Values estimated by a neural network for possibly hypothetical materials (not simulated directly).

[ML-r2SCAN+rVV10 with HSE06 band edges] hexagonal LaBr₃ (101̄1) on cubic Si (100): valence band offset ΔEv (positive if lower in Si) = -2.42 eV
[ML-r2SCAN+rVV10 with HSE06 band edges] rhombohedral RbLaSe₂ (101̄4) on tetragonal SrO₂ (001): valence band offset ΔEv (positive if lower in SrO₂) = 1.42 eV
[ML-r²SCAN] hexagonal WTe₄ (P6₃/mmc, hexagonal), (101̄0) face: E_vac − EF = 4.39 eV
[ML-r²SCAN] hexagonal Y₂Ga₃Hg₃ (P6₃/mcm, hexagonal): shear modulus G = 29.8 GPa